Surrogate-model predictions

## α-Al2O3, S on O's site next to interstitial Al
surrogate HSE06 results
binding energy of the complex formed via S_O(0) + Al_i(+1) → S_O–Al_i(+1): 0.65 eV

## wurtzite ZnO, Li on Zn's site next to interstitial N
ML-HSE06 results
binding energy (Fermi level at mid-gap): 1.15 eV

## monoclinic ZrO2, nearest-neighbour pair of Sc on the Zr sublattice and B at a site normally held by Zr
estimated HSE06 results
stabilization energy of the pair in B_Zr(-1) + Sc_Zr(-1) → B_Zr–Sc_Zr(-2): 0.01 eV

## diamond cubic Si (space group Fd-3m), Te on Si's site next to interstitial Li
surrogate HSE06 results
energy released by the reaction Te_Si(0) + Li_i(+1) → Te_Si–Li_i(+1): 0.43 eV

## hexagonal BN, 1NN complex of a single Ca atom replacing B with the C-on-N substitution
estimated HSE06 results
binding energy associated with C_N(0) + Ca_B(-1) → C_N–Ca_B(-1): 0.37 eV

## rutile SnO2, In on Sn's site next to Li on Sn's site
ML-predicted HSE06 results
binding energy of the -2 complex: 0.18 eV

## wurtzite GaN, nearest-neighbour pair of substitutional Sr on the Ga site and a single Zr atom replacing Ga
estimated HSE06 results
binding energy in the neutral charge state: 3.1 eV

## 4H-SiC, Ge replacing a Si atom paired with O replacing a Si atom
estimated HSE06 results
fixed-charge binding energy for Ge_Si(0) + O_Si(0) → Ge_Si–O_Si(0): 0.24 eV

## sinoite (Si2N2O), I substituting for N next to Zr at a site normally held by Si
ML-HSE06 results
complex binding energy, I_N(0) + Zr_Si(0) → I_N–Zr_Si(0): 1.12 eV

## hexagonal La2O3 (space group P-3m1), interstitial H next to interstitial N
ML-estimated HSE06 results
binding energy (positive if they attract) (Fermi level at mid-gap): 0.85 eV

## tetragonal SrTiO3, complex of a single Ga atom replacing Ti and the Ca-on-Ti substitution at nearest-neighbour separation
ML-estimated HSE06 results
Fermi-level-dependent binding energy at the conduction band's bottom: -0.14 eV

## HfZrO4 (space group Pc), Ta_Hf-W_Zr complex, an ordered alloy
surrogate HSE06 results
binding energy evaluated at the host's own trapped hole's level: 0.03 eV

## diamond-cubic Ge (space group Fd-3m), P occupying one Ge site adjacent to an interstitial Be atom
surrogate HSE06 results
binding energy (positive if they attract) (between neutral defects): 0.46 eV

## bixbyite In2O3 (space group Ia-3), complex of the W-on-In substitution and one Ti atom in place of a host In atom at nearest-neighbour separation
ML-estimated HSE06 results
binding energy (positive if they attract) (between neutral defects): -0.51 eV

## baddeleyite-type HfO2, magnesium replacing a hafnium atom paired with substitutional oxygen on the hafnium sublattice
ML-HSE06 results
fixed-charge binding energy for Mg_Hf(0) + O_Hf(+2) → Mg_Hf–O_Hf(+2): 1.23 eV

## HfSiO4 (space group I41/amd), Cl atom occupying an O site paired with Mg on the Si site
surrogate HSE06 results
pair binding energy for a Fermi level at mid-gap: 1.63 eV

## rutile (TiO2), one Cr atom in an interstitial position as a nearest neighbour of one Sc atom in place of a host Ti atom
ML-estimated HSE06 results
binding energy (positive if they attract) (Sc_Ti(-1) + Cr_i(+1) → Sc_Ti–Cr_i(0)): 0.21 eV

## monoclinic Ga2O3, single Al atom replacing Ga with substitutional Fe on the Ga site as its nearest neighbour
ML-predicted HSE06 results
neutral binding energy: 0 eV

## In0.5Ga0.5As, with In and Ga in alternate (001) planes (the real alloy is mostly random), Li occupying one Ga site next to Ti substituting for Ga
estimated HSE06 results
association energy for Li_Ga(-2) + Ti_Ga(+1) → Li_Ga–Ti_Ga(-1): 0.6 eV

## rock-salt MgO, first-neighbour pair formed by the Cl interstitial and Li occupying one Mg site
ML-estimated HSE06 results
fixed-charge binding energy (q = -1): 0.58 eV

## α-quartz GeO2 (space group P3121), substitutional Cd on the Ge site adjacent to the Li-on-Ge substitution
ML-predicted HSE06 results
binding energy with the Fermi level at the host's own trapped hole's level: 1.82 eV

## cubic diamond (C), Ge_C-V_C pair
estimated HSE06 results
binding energy (Fermi level at the conduction band's bottom): 8.46 eV

## wurtzite AlN, Si atom occupying a N site paired with a Zr atom occupying an Al site
ML-HSE06 results
binding energy (positive if they attract) (Si_N(-1) + Zr_Al(0) → Si_N–Zr_Al(-1)): 0.51 eV

## α-quartz SiO2, substitutional As on the O site immediately neighbouring a single N atom replacing O
estimated HSE06 results
binding energy (positive if they attract) (between neutral defects): 2.11 eV